A fitted model's guesses for possibly hypothetical materials

- Mo5Si3 on β-Ga2O3(001): ML-r²SCAN with HSE06 band edges (remark: this method failed a lab check) electron barrier 0.45 eV
- ZrNi2Ga on InP(001): ML-r²SCAN with HSE06 band edges (remark: this method failed a lab check) electron barrier 0.20 eV
- interface between Yb₃Si₅ and GaN (0001): ML-r²SCAN with HSE06 band edges (remark: this method failed a lab check) electron barrier 0.91 eV
- Nb3Pb on InGaP2(001): ML-r²SCAN with HSE06 band edges (remark: this method failed a lab check) electron barrier 0.82 eV
- interface between Rh₂Sb and Si (100), with H segregated at the interface: ML-r²SCAN with HSE06 band edges (remark: this method failed a lab check) electron barrier 0.61 eV
- Y2In on AlN(000-1): ML-r²SCAN with HSE06 band edges (remark: this method failed a lab check) electron barrier 2.21 eV
- interface between RuSb and Si (111), with S segregated at the interface: ML-r²SCAN with HSE06 band edges (remark: this method failed a lab check) electron barrier 0.39 eV
- Os on GaN(000-1): ML-r²SCAN with HSE06 band edges (remark: this method failed a lab check) electron barrier 1.23 eV